These calculated values have been blurred a little, so none is exact.

The segregation energy relative to bulk germanium that approximate r²SCAN assigns to an interfacial P_Ge or P_Si defect in the Ge/Si(111) heterostructure (1.95×10¹⁴ per cm²) is about -0.32 eV.
The approximate HSE value of the E_seg (relative to bulk GaSb) for Zn_Ga at the InAs/GaSb(001) interface (1.33×10¹⁴ per cm²) is about -0.02 eV.
In the approximate r²SCAN description of N in place of Sb at the interface of InAs on GaSb(001) (0.66×10¹⁴ per cm²), the E_seg (relative to bulk GaSb) is about -0.40 eV.
Going by approximate r²SCAN, the segregation energy relative to bulk silicon for the Si-on-Si0.75Ge0.25(001) heterojunction with Be incorporated on an interfacial Ge or Si lattice site (0.83×10¹⁴ per cm²) (remark: the alloy is an ordered stand-in) should be about -0.27 eV.
What does approximate r²SCAN give for the E_seg (relative to bulk GaAs) of the copper interstitial at the interface between In0.25Ga0.75As and the GaAs(001) substrate (0.78×10¹⁴ per cm²)? -0.1 eV.
The E_seg (relative to bulk Si0.5Ge0.5) for substitutional In on Ge or Si sites at the Si0.5Ge0.5/Si(001) interface (1.69×10¹⁴ per cm²) (remark: the alloy is an ordered stand-in), according to approximate HSE, is 0.05 eV.
The segregation energy relative to bulk germanium obtained with approximate r²SCAN for substitutional Al on Ge or Si sites at the Ge/Si0.25Ge0.75(001) interface (1.59×10¹⁴ per cm²) (remark: the alloy is an ordered stand-in) is 0.06 eV.
Approximate HSE predicts the E_seg (relative to bulk GaSb) for Al_Ga at the InAs/GaSb(001) interface (1.33×10¹⁴ per cm²) to be 0.05 eV.
The approximate r²SCAN functional places the E_seg (relative to bulk In0.5Ga0.5P) for Bi_P at the In0.5Al0.5P/In0.5Ga0.5P(001) interface (1.55×10¹⁴ per cm²) at 0.1 eV.
Entry for Be in place of Ga at the interface of InAs on GaSb(001) (1.33×10¹⁴ per cm²): approximate HSE E_seg (relative to bulk GaSb) = -0.1 eV.
The value we adopt for the approximate r²SCAN segregation energy relative to bulk silicon of substitutional C on Ge or Si sites at the Si0.5Ge0.5/Si(001) interface (0.84×10¹⁴ per cm²) (remark: the alloy is an ordered stand-in) is about -0.08 eV.
What does approximate HSE give for the E_seg (relative to bulk In0.5Al0.5As) of Se_As at the In0.5Al0.5As/In0.5Ga0.5As(001) interface (1.44×10¹⁴ per cm²)? about -0.1 eV.
Here the E_seg (relative to bulk GaAs) for Sb in place of As or P at the interface of In0.5Ga0.5P on GaAs(001) (1.56×10¹⁴ per cm²) is given by approximate HSE as about 0.0 eV.
Note that the approximate HSE E_seg (relative to bulk GaAs) for C_As at the Al0.25Ga0.75As/GaAs(001) interface (1.56×10¹⁴ per cm²) is -0.06 eV.
